# Estimates from a network trained on simulations

[ML-DFT (r2SCAN)] SnMgF4 [P-1, No. 2]: static dielectric constant = 22.4